| Formula | Space group | Functional | Distance to the next conduction band of its spin [eV] |
|---|---|---|---|
| GdKSiS<sub>4</sub> | P2<sub>1</sub> | ML-r²SCAN+rVV10 | 0.02 |
| C2H10Fe2F4N2O6As2 | C2/c | ML-r²SCAN+rVV10 | 0.00 |
| Zn<sub>2</sub>In<sub>3</sub>GeMoO<sub>12</sub> | I-42d | ML-r²SCAN+U | 0.82 |
| Cr<sub>6</sub>CuO<sub>15</sub> | P1 | ML-r²SCAN+U | 0.10 |
| PuRb<sub>2</sub>O<sub>2</sub>F<sub>4</sub> | C2/m | ML-r²SCAN | 0.09 |
| MoLa<sub>3</sub>O<sub>7</sub> | Cmcm | ML-r²SCAN+U | 0.11 |
| PuWO5 | P2221 | ML-r²SCAN+U | 0.01 |
| NpLaLi<sub>2</sub>Te<sub>4</sub> | P2/m | ML-r²SCAN+rVV10 | 0.15 |
| Sn<sub>2</sub>NpCsCl<sub>8</sub> | P-1 | ML-r²SCAN+rVV10 | 0.06 |
| WCu<sub>2</sub>S<sub>7</sub> | P2<sub>1</sub> | ML-r²SCAN | 0.02 |
| CrBaF<sub>4</sub> | I4/mcm | ML-r²SCAN+U | 0.35 |
| Ta<sub>2</sub>Mn<sub>3</sub>O<sub>8</sub> | Pmn2<sub>1</sub> | ML-r²SCAN+U | 0.06 |
| CoMnAs<sub>2</sub>O<sub>7</sub> | C2 | ML-r²SCAN+U | 1.29 |
| RuCdAgF<sub>6</sub> | P-31c | ML-r²SCAN+U | 0.02 |
| FeGaVB<sub>4</sub>O<sub>11</sub> | I-4c2 | ML-r²SCAN+U | 0.04 |
| AlMnBO<sub>5</sub> | Pnma | ML-r²SCAN+U | 0.00 |
| BaCoRbF<sub>6</sub> | C2/m | ML-r²SCAN+U | 0.02 |
| Ni3(P2O7)2 | P1 | ML-r²SCAN+U | 0.07 |
| V2GaNpS6 | P21/m | ML-r²SCAN+rVV10 | 0.04 |
| Cu3Mo2O8(OH)2 | P21/c | ML-r²SCAN | 0.00 |
| MoCuRa<sub>2</sub>O<sub>6</sub> | I4/mmm | ML-r²SCAN | 0.69 |
| Cu<sub>3</sub>Zn<sub>2</sub>Ca<sub>2</sub>F<sub>18</sub> | P-1 | ML-r²SCAN+U | 0.10 |
| Co<sub>2</sub>Cl<sub>3</sub>F | C2/m | ML-r²SCAN+U+rVV10 | 0.02 |
| Pu<sub>3</sub>CdRb<sub>2</sub>O<sub>12</sub> | P-1 | ML-r²SCAN+U | 0.07 |
| Ni<sub>2</sub>Zn<sub>6</sub>Ca<sub>3</sub>BaTe<sub>4</sub>O<sub>24</sub> | P-1 | ML-r²SCAN | 0.92 |
| K4CaCu6TeO12 | R3m | ML-r²SCAN | 0.06 |
| MnBiO<sub>6</sub>P | Pbcn | ML-r²SCAN+U | 0.02 |
| CeSrF<sub>6</sub> | C2/c | ML-r²SCAN+rVV10 | 0.01 |
| CuSc<sub>6</sub>Si<sub>2</sub>S<sub>14</sub> | P1 | ML-r²SCAN | 1.67 |
| In<sub>2</sub>FeBiO<sub>6</sub> | R3 | ML-r²SCAN+U | 0.04 |
| MnVO5 | P-4m2 | ML-r²SCAN+U+rVV10 | 0.08 |
| Mn<sub>6</sub>SrO<sub>12</sub> | C2/m | ML-r²SCAN+U | 0.07 |